crystal, theory, remark, formation energy E_f [eV/atom]
amorphous Te76Ti12Ta7Al5 oxide, ML-r2SCAN+rVV10, a learned potential made the glass, -1.58
amorphous Sb17As17Se66, ML-r2SCAN+rVV10, a learned potential made the glass, -0.07
melt-quenched amorphous Se₆₁Te₂₄In₁₅, ML-r2SCAN+rVV10, a learned potential made the glass, -0.14
amorphous Nb52Al48 oxide, ML-r2SCAN+rVV10, a learned potential made the glass, -2.99
melt-quenched amorphous La₀.₅₅Hf₀.₃₁Al₀.₀₉Si₀.₀₅O₁.₄₂N₀.₁₈, ML-r2SCAN+rVV10, a learned potential made the glass, -3.43
amorphous Al31Si26Lu26La17 oxide, ML-r2SCAN+rVV10, a learned potential made the glass, -3.41
amorphous Sb52Ge18Te30, ML-r2SCAN+rVV10, a learned potential made the glass, 0.09
melt-quenched amorphous In₂O₃-SnO₂-ZnO-Ga₂O₃ (molar ratio 25.7:44.6:20.3:9.5), ML-r2SCAN+rVV10, a learned potential made the glass, -1.78
amorphous Sb43As4S31Te22, ML-r2SCAN+rVV10, a learned potential made the glass, -0.08
melt-quenched amorphous As₄₈Te₄₁P₁₁, ML-r2SCAN+rVV10, a learned potential made the glass, 0.14
amorphous Co50Fe35P15, ML-r2SCAN meta-GGA, a learned potential made the glass, -0.08
melt-quenched amorphous B₀.₆₆Zn₀.₃₄O₀.₃₅N₀.₆₅, ML-r2SCAN+rVV10, a learned potential made the glass, -1.26
amorphous Pt39Si38B13Mg10 oxide, ML-r2SCAN+rVV10, a learned potential made the glass, -2.30
melt-quenched amorphous ZnO-doped SiO₂ (12 mol% ZnO), ML-r2SCAN+rVV10, a learned potential made the glass, -2.84
amorphous C46Y40O14 at 2.660 g/cm³, ML-r2SCAN+rVV10, a learned potential made the glass, -0.97
amorphous Ta76H24 at 1.898 g/cm³, ML-r2SCAN+rVV10, a learned potential made the glass, 0.06